formula & space group & case & method & work function φ [eV] \\
\hline
Rh$_3$ZnIn$_3$ & R$\bar{3}$m & (01$\bar{1}$2)-oriented surface & ML-r²SCAN & 4.4 \\
Cr$_4$Cu$_3$Ag$_2$Bi & C2/m & (010)-oriented surface & ML-r²SCAN & 4.3 \\
HfCo$_3$O & Pm$\bar{3}$m & (100)-oriented surface & ML-r2SCAN+rVV10 & 4.2 \\
YTcCoSi$_2$ & I$\bar{4}$m2 & (112)-oriented surface & ML-r²SCAN & 4.3 \\